ML-r2SCAN predicts that GaZn2La3 (space group Cmmm, no. 65) has a minimum unscreened plasma energy over polarizations of 3.2 eV.